Machine-learning estimates, not calculations

According to estimated r²SCAN+rVV10, monoclinic LaVO4(010)/trigonal La2O3(0001) has a work of separation of 0.8 J/m².
According to estimated r²SCAN+rVV10, cubic V(110)/tetragonal MgF2(110) (remark: this method failed a lab check: work of separation) has a work of separation of 0.9 J/m².
At the estimated r²SCAN+rVV10 level, Sr(111) on LaGaO3(120) (orthorhombic perovskite structure) (remark: this method failed a lab check: a work of adhesion's change between two substrates) shows a work of separation of 1.5 J/m².
At the estimated r²SCAN+rVV10 level, cubic Cu(110)/cubic VFeSb(110) (remark: this method failed a lab check: work of separation) shows a work of separation of 2.7 J/m².
According to estimated r²SCAN+rVV10, orthorhombic FeAs2(101)/cubic ZrOS(100) has a work of separation of 1.6 J/m².
According to estimated r²SCAN+rVV10, Pa-3 ZnSe2(110) on Cc Cu2SiS3(010) has a work of separation of 0.5 J/m².
At the estimated r²SCAN+rVV10 level, orthorhombic Rh2O3(001)/cubic Ho2O3(110) shows a work of separation of 1.9 J/m².
At the estimated r²SCAN+rVV10 level, R-3m Y2C(0001) on P-31m Ta2N(0001) shows a work of separation of 3.5 J/m².
According to estimated r²SCAN+rVV10, tetragonal CoGa3(111)/rhombohedral Ga2O3(0001) (remark: this method failed a lab check: work of separation) has a work of separation of 1.7 J/m².
According to estimated r²SCAN+rVV10, cubic ScAl3(100)/tetragonal ZrSiSe(001) has a work of separation of 0.9 J/m².
At the estimated r²SCAN+rVV10 level, Pm-3m MgPd(100) on P-3m1 Co2AlSi2(11-20) shows a work of separation of 3.2 J/m².
According to estimated r²SCAN+rVV10, P41212 SiO2(100) on P4/nmm SrHCl(001) has a work of separation of 1 J/m².
According to estimated r²SCAN+rVV10, orthorhombic ZnSb(001)/orthorhombic ZnCl2(100) has a work of separation of 0.7 J/m².
According to estimated r²SCAN+rVV10, AgMg(110) on a SnO2(100) (rutile type) substrate (remark: this method failed a lab check: a work of adhesion's change between two substrates) has a work of separation of 1.8 J/m².
According to estimated r²SCAN+rVV10, tetragonal HfO2(001)/tetragonal K2PdCl4(001) has a work of separation of 0.2 J/m².
At the estimated r²SCAN+rVV10 level, tetragonal Co2B(211)/tetragonal NbIr(100) shows a work of separation of 4.5 J/m².
At the estimated r²SCAN+rVV10 level, P6/mmm NbAu2(10-10) on Pnnm NiSb2(010) shows a work of separation of 2.8 J/m².
At the estimated r²SCAN+rVV10 level, cubic Nb(100)/cubic PtSn2(111) shows a work of separation of 2.5 J/m².
According to estimated r²SCAN+rVV10, tetragonal Pt3Ge(211)/hexagonal Tm(10-10) has a work of separation of 4.6 J/m².
At the estimated r²SCAN+rVV10 level, tetragonal HgI2(001)/cubic TmNiSb(100) shows a work of separation of 1.2 J/m².
According to estimated r²SCAN+rVV10, Cmc21 Ca3Ti2O7(100) on I-42m Cu2CdSnS4(001) has a work of separation of 0.8 J/m².
According to estimated r²SCAN+rVV10, orthorhombic Pd3Te2(021)/cubic HoTl(110) has a work of separation of 2.4 J/m².
At the estimated r²SCAN+rVV10 level, Y(0001) on a LiAlO2(100) (γ-LiAlO2 type) substrate (remark: this method failed a lab check: a work of adhesion's change between two substrates) shows a work of separation of 0.7 J/m².
According to estimated r²SCAN+rVV10, tetragonal CaHI(001)/hexagonal MoSe2(0001) has a work of separation of 0.2 J/m².